Estimated by a model fitted to DFT

crystal & functional & remark & W_sep [J/m^2] \\
\hline
MnSb(10-11)/Mg(10-10) & estimated r2SCAN+rVV10 & - & 1.7 \\
Pbam Ti9Se2(010) on C2/m Nb2Se(001) & estimated r2SCAN+rVV10 & - & 1.79 \\
Fm-3m Pt(110) on Immm V3B4(001) & estimated r2SCAN+rVV10 & - & 5.28 \\
Ti-terminated CaTiO3(010)–Rh(001) interface & estimated r2SCAN+rVV10 & this method failed a lab check: a work of adhesion's change between two substrates & 1.92 \\
IrSi(101)/V(100) & estimated r2SCAN+rVV10 & - & 4.35 \\
NiAl(110)/BP(110) & estimated r2SCAN+rVV10 & this method failed a lab check: work of separation & 2.12 \\
Cu3Al(001)/FeP2(010) & estimated r2SCAN+rVV10 & this method failed a lab check: work of separation & 2.31 \\
CrB4(100)/BaWO4(101) & estimated r2SCAN+rVV10 & this method failed a lab check: work of separation & 1.64 \\